crystal; space group; functional; resistivity ρ at 300 K [μΩ cm]
Sc4Mn4Bi3Pd3Pt2; Cmmm; ML-PBEsol with spin–orbit coupling; 79
Sr₄In₃Sb₉Pd₁₆; #2; ML-r2SCAN meta-GGA; 68
Sc₂NbAl₅AgGe₂; #59; ML-GGA-PBEsol; 25.5
Ca₅DyMgSn₃Pd; #6; ML-r2SCAN meta-GGA; 90
Fe₁₅Cu; #221; ML-GGA-PBEsol; 12.5
MgCd₂Ga₂Ag; #62; ML-r2SCAN meta-GGA; 17.5
AlVB₂; #38; ML-r2SCAN meta-GGA; 19.1
ScHfIrAu; #99; ML-r2SCAN meta-GGA; 24.7
HfRhIn; #189; ML-r2SCAN meta-GGA; 84
BaTi₉Zn₂Pd₁₄; #2; ML-r2SCAN meta-GGA; 104
Ag₃PdSi₄; #6; ML-r2SCAN meta-GGA; 21.6
Hf₂NiCu₃; #99; ML-r2SCAN meta-GGA; 19.1